Surrogate-model predictions for real and hypothetical materials (not simulated directly)

At the ML-r2SCAN+rVV10 level, Ta2MnGeS4N4 in P1 shows a stiffness matrix element C13 of 17 GPa.

At the ML-DFT-r2SCAN level, Mg3Co2Si4Ge8Pt3 in R-3m, No. 166 shows a stiffness matrix element C13 of 80 GPa.

At the ML-DFT-r2SCAN level, Rh2Ni2ZrHf in Cmce, No. 64 shows a stiffness matrix element C13 of 153 GPa.

At the ML-DFT-r2SCAN level, Ce2Nd2O7 in P21, No. 4 shows a stiffness matrix element C13 of 104 GPa.

At the ML-r2SCAN+U level, FeLuS3 in R3m, No. 160 shows a stiffness matrix element C13 of 20 GPa.

At the ML-DFT-r2SCAN level, Ba3Cu2Sn7 in R-3m shows a stiffness matrix element C13 of 30 GPa.

At the ML-DFT-r2SCAN level, GaBaNi3Ca in P-6m2, No. 187 shows a stiffness matrix element C13 of 38 GPa.

At the ML-DFT-r2SCAN level, IrPdWTa in P4mm, No. 99 shows a stiffness matrix element C13 of 205 GPa.

At the ML-DFT-r2SCAN level, TiMnZnS4 in Imm2, No. 44 shows a stiffness matrix element C13 of 62 GPa.

According to ML-DFT-r2SCAN, In5Ir6Nb in Cmmm, No. 65 has a stiffness matrix element C13 of 180 GPa.

At the ML-r2SCAN+rVV10 level, NiMg4Sr6Te6O4 in Cmc21, No. 36 shows a stiffness matrix element C13 of 33 GPa.

At the ML-DFT-r2SCAN level, Pt2HfMgSb2 in I-42d, No. 122 shows a stiffness matrix element C13 of 94 GPa.

According to ML-DFT-r2SCAN, UNd2Se5 in Pnma, No. 62 has a stiffness matrix element C13 of 45 GPa.

According to ML-r2SCAN+rVV10, AgGa4CsP2Se4 in P-1, No. 2 has a stiffness matrix element C13 of 24 GPa.

According to ML-DFT-r2SCAN, Ta8CoGe4Rh3 in Cm has a stiffness matrix element C13 of 151 GPa.

According to ML-DFT-r2SCAN, PtBeS2 in P42/mmc, No. 131 has a stiffness matrix element C13 of 74 GPa.